# Learned estimates of DFT results for possibly hypothetical materials

SrGe(PO4)2 in C2/c | ML-r2SCAN meta-GGA | low-frequency dielectric constant 8.0